Source of all values: a machine-learned model estimating the named method's output, not calculations or measurements. Some random noise has been added.

If ML-estimated r2SCAN+rVV10 is used for NiGe(011) (MnP structure) coated with Bi(0001), with N at an areal density of 4.2 nm^-2 at the boundary (remark: this method has passed no lab check, and failed one on pairs that react), the resulting interfacial work of separation (both surfaces relaxed, impurity retained by the one that binds it more strongly) is about 1.0 J/m².
In this work, the relaxed work of adhesion for an overlayer of Al(001) on β-gallia-type Ga2O3(010) with B at 1.25 monolayer coverage at the buried interface (remark: this method failed a lab check: a work of adhesion's change between two substrates) at the ML-estimated r2SCAN+rVV10 level is 1.9 J/m².
The value we adopt for the ML-estimated r2SCAN relaxed separation work (lower of the values for leaving the impurity on the film or on the substrate) of the Ag(111)/Pd2Si(10-11) (Fe2P structure) junction incorporating 12.9 atoms of C per square nanometre (remark: not checked against measurements) is 0.8 J/m2.
For the Rh(001)/CaTiO3(100) (orthorhombic perovskite structure) stack with an amount of S equivalent to 2/3 ML between the layers (remark: this method failed a lab check: a work of adhesion's change between two substrates), the ML-estimated r2SCAN+rVV10 relaxed separation energy per unit area is 0.5 J/m².
When Mo2N(001) (anti-anatase structure) covered first with Zr impurities at 6.5e14 cm⁻² and then with Mo(110) (remark: not checked against measurements) is treated with ML-estimated r2SCAN, the separation energy per unit area (after relaxation, impurity kept on the side that minimizes the energy) is 2.57 J/m².
The short answer is that the ML-estimated r2SCAN+rVV10 relaxed interfacial work of separation for the Ta(110)/BeO(11-20) (wurtzite structure) boundary decorated with 8.2e14 atoms/cm² of O (remark: this method failed a lab check: a work of adhesion's change between two substrates) is 1.0 J/m2.
In this work, the relaxed separation work for the interface between Ba(110) and Ni2Si(100) (Co2Si structure) containing F impurities at 1.2e15 cm⁻² (remark: this method has passed no lab check, and failed one on pairs that react) at the ML-estimated r2SCAN+rVV10 level is 2.07 J/m2.
When Mo-ended rhombohedral MoB2-type MoB2(0001) coated with Bi(0001), with 1.4e15 atoms/cm² of Al at the boundary (remark: not checked against measurements) is treated with ML-estimated r2SCAN, the relaxed work of adhesion is about 0.8 J/m2.
ML-estimated r2SCAN puts the interfacial work of separation (both surfaces relaxed, impurity retained by the one that binds it more strongly) for the Pd(001)/ZrO2(110) (polar orthorhombic hafnia structure) boundary decorated with 2.7 Zr atoms per square nanometre (remark: not checked against measurements) at about 1.7 J/m².
Here the relaxed adhesion energy (work per area to split the interface, minimized over which surface keeps the impurity) for the RuAl(110)/β-YF3-type YF3(111) junction incorporating H at 1/4 monolayer coverage (remark: not checked against measurements) is given by ML-estimated r2SCAN as 0.51 J/m2.
System: the W(110)-on-La2SiO5(-101) (X1 oxyorthosilicate structure) interface carrying S at an areal density of 9.0 nm^-2 (remark: not checked against measurements); functional: ML-estimated r2SCAN; relaxed separation work (lower of the values for leaving the impurity on the film or on the substrate): about 0.2 J/m2.
Using ML-estimated r2SCAN, we find that the work of adhesion (energy per area to part the interface into relaxed surfaces, leaving the impurity where the energy is lower) for Ni(111) on rutile-type RuO2(110) with Cl at 0.40 monolayer coverage trapped beneath the film (remark: not checked against measurements) is 0.1 J/m2.
Density functional theory with ML-estimated r2SCAN+rVV10 puts the film-substrate work of separation (including relaxation, with the impurity remaining on the surface where it is more stable) for the Bi(0001)/Mo2N(100) (anti-anatase structure) boundary decorated with a sheet density of 8.9e14 S atoms per cm² (remark: this method has passed no lab check, and failed one on pairs that react) at 0.3 J/m2.
For reference, the ML-estimated r2SCAN+rVV10 relaxed separation work for Ca(111)/aluminium diboride-type ScB2(10-11) with 3/4 ML of B between film and substrate (remark: this method has passed no lab check, and failed one on pairs that react) is 2.1 J/m2.
The ML-estimated r2SCAN+rVV10 number for the relaxed film-substrate work of separation of an overlayer of Ag(001) on paratellurite-type TeO2(101) with S at 0.60 monolayer coverage at the buried interface (remark: this method failed a lab check: a work of adhesion's change between two substrates) is 0.3 J/m2.
The impurity-modified work of separation for V(110) on LiTaO3(10-10) (lithium niobate structure) with 1.2e15 B atoms per square centimetre where the two meet (remark: this method failed a lab check: a work of adhesion's change between two substrates), according to ML-estimated r2SCAN+rVV10, is 1.4 J/m2.
Checked the ML-estimated r2SCAN impurity-modified work of separation for the Cu(111)/B-ended rhenium diboride-type ReB2(0001) junction incorporating O at an areal density of 9.8 nm^-2 (remark: not checked against measurements) and got 0.37 J/m².
